A fitted model's guesses.

1. a-H32Ti37N24Ta7 (ρ = 1.964 g/cm³): ML-r2SCAN+rVV10 (remark: a learned potential made the glass; the potential biases the coordination) average number of nearest neighbors per atom 6.3